Predictions of a model fitted to DFT for known or invented materials (not simulated directly)

Within ML-r²SCAN+rVV10, R3̄ Ba₂BiSbO₆(112̄0) on Fm3̄m cesium hexachlorostannate (111) (remark: this method failed a lab check) is found to have a work of separation of 0.34 J/m².
Within ML-r2SCAN, the (110) surface of As₂Te₃ (space group P2₁/m, no. 11) is found to have a surface energy of 0.14 J/m2.
Within ML-r²SCAN+U, the (101̄1) surface of CaV₂O₄ (space group R3m, no. 160) (from the bulk band edges) is found to have an ionization energy of 3.13 eV.
Th₄C₂O (space group C2/m, no. 12) was studied in ML-r2SCAN, where its shear modulus equals 54 GPa.